Learned estimates of DFT results for materials that may not exist:

ML-r2SCAN+rVV10 run on amorphous Sb3S74Bi23 (remark: a learned potential made the glass) finished: mass density = 3.90 g/cc